Estimated by a model fitted to DFT

## Pmmn Cu3Al(100) on I4/mmm Pa(101)
estimated r²SCAN+rVV10 results
work of separation W_sep: 3.29 J/m2

## film of YFeO₃(001) (Pnma) on GeSe(001) (Pnma)
estimated r²SCAN+rVV10 results
work of separation W_sep: 0.73 J/m2

## film of Ti₃AlC(100) (Pm3̄m) on Ag₂SO₄(001) (Fddd)
estimated r²SCAN+rVV10 results
remark: this method failed a lab check: work of separation
work of separation W_sep: 2.32 J/m2

## Fm-3m Ir2P(111) on Fm-3m BaSe(100)
estimated r²SCAN+rVV10 results
remark: this method failed a lab check: work of separation
work of separation W_sep: 1.19 J/m2